All values below are estimates from a machine-learned model of what the named method would give, not calculations or measurements. Some random noise has been added.

Based on ML-predicted DFT-r2SCAN, the segregation energy (negative when the best interface site is more stable than a site inside the semiconductor) for carbon at an interstitial site at the Si(110) face beneath a layer of ErSi (remark: an idealized interface) is estimated at -2.0 eV.
The ML-predicted DFT-r2SCAN value of the bulk-to-interface segregation energy for Ni₂Si (Co2Si type) on Ge(110) with gallium at a site normally held by Ge at the interface (remark: an idealized interface) is -0.67 eV.
The ML-predicted DFT-r2SCAN energy of segregation (dopant at the optimal interface site minus dopant in the semiconductor) for the TiSi/Ge(110) heterointerface hosting an interstitial manganese atom (remark: an idealized interface) is -3.2 eV.
When an extra iron atom between lattice sites at the boundary between Si(110) and a film of TaNi₂Ga (remark: an idealized interface) is treated with ML-predicted DFT-r2SCAN, the interfacial dopant segregation energy is -1.4 eV.
Next is a substitutional beryllium atom at an interface site in the ZrSi/Ge(100) stack (remark: an idealized interface), where ML-predicted DFT-r2SCAN puts the interface segregation energy at -0.9 eV.
